Estimated by a model fitted to DFT

## zinc-blende GaAs [F-43m], In on Ga's site next to Sn on Ga's site
ML-estimated HSE06 results
binding energy (In(Ga)⁰ + Sn(Ga)⁺¹ ⇌ (In(Ga)-Sn(Ga))⁺¹, positive means attraction): -0.02 eV

## MgO [Fm-3m], Li on Mg's site next to interstitial Mn
ML-HSE06 results
binding energy (Li(Mg)⁻¹ + Mn(i)⁰ ⇌ (Li(Mg)-Mn(i))⁻¹, positive means attraction): 0.36 eV

## hafnium oxide [Pca21, No. 29], pair made of substitutional tungsten on the hafnium site and a chromium interstitial
surrogate HSE06 results
binding energy (W(Hf)⁻³ + Cr(i)⁻² ⇌ (W(Hf)-Cr(i))⁻⁵, positive means attraction): 0.78 eV

## HfZrO4 [Pc], Ag on Hf's site next to La on Zr's site, an ordered alloy
surrogate HSE06 results
remark: shallow levels aren't counted
(0/-1) thermodynamic transition level above the valence band edge: 0.94 eV

## HfSiO4 [I41/amd], Ge on Hf's site next to P on O's site
ML-HSE06 results
binding energy (Ge(Hf)⁰ + P(O)⁺¹ ⇌ (Ge(Hf)-P(O))⁺¹, positive means attraction): 1.66 eV

## YOF [R-3m], Ca migration by the vacancy mechanism, rhombohedral, on Y's site, paired with a vacancy of Y, charge -4
ML-predicted HSE06 results
migration barrier: 2.86 eV

## wurtzite aluminum nitride, pair made of substitutional cadmium on the aluminum site and substitutional zirconium on the aluminum site
surrogate HSE06 results
remark: shallow levels aren't counted
(+1/0) thermodynamic transition level above the valence band edge: 0.44 eV

## wurtzite ZnO [P63mc], N on O's site next to Sn on Zn's site
ML-HSE06 results
binding energy (N(O)⁻¹ + Sn(Zn)⁺² ⇌ (N(O)-Sn(Zn))⁺¹, positive means attraction): 1.81 eV

## zinc-blende InP [F-43m], C on In's site next to Te on P's site
ML-estimated HSE06 results
binding energy (C(In)⁻¹ + Te(P)⁺¹ ⇌ (C(In)-Te(P))⁰, positive means attraction): 1.2 eV

## bixbyite yttrium oxide, pair made of substitutional iron on the yttrium site and substitutional silicon on the yttrium site
surrogate HSE06 results
binding energy (Fe(Y)⁻² + Si(Y)⁻¹ ⇌ (Fe(Y)-Si(Y))⁻³, positive means attraction): 0.3 eV

## hexagonal gallium nitride, pair made of substitutional carbon on the gallium site and antisite gallium on the nitrogen sublattice
estimated HSE06 results
remark: shallow levels aren't counted
(0/-1) thermodynamic transition level above the valence band edge: 2.49 eV

## m-zirconia, pair made of substitutional copper on the zirconium site and substitutional manganese on the zirconium site
ML-predicted HSE06 results
binding energy (Cu(Zr)⁻³ + Mn(Zr)⁻² ⇌ (Cu(Zr)-Mn(Zr))⁻⁵, positive means attraction): -0.85 eV